Machine-learning estimates for known or invented materials:

ML-HSE06 + SOC predicts that In0.75Al0.25As/In0.1875Al0.8125As0.125Sb0.875 on GaSb(110) (remark: this method failed a lab check) has a CBO (In0.1875Al0.8125As0.125Sb0.875 − In0.75Al0.25As) of 1.18 eV.

ML-HSE06 + SOC predicts that Ge/Al0.9375Ga0.0625As0.9375P0.0625 on Si0.03Ge0.97(001) (remark: this method failed a lab check) has a CBO (Al0.9375Ga0.0625As0.9375P0.0625 − Ge) of -0.03 eV.

ML-HSE06 + SOC predicts that InGaP (In fraction 0.875)/GaAs, coherently strained to (110)-oriented GaAs (remark: this method failed a lab check) has a CBO (GaAs − In0.875Ga0.125P) of 0.07 eV.

ML-HSE06 + SOC predicts that InGaAs (In fraction 0.75)/InAlAs (In fraction 0.1875), coherently strained to (110)-oriented InP (remark: this method failed a lab check) has a CBO (In0.1875Al0.8125As − In0.75Ga0.25As) of 0.88 eV.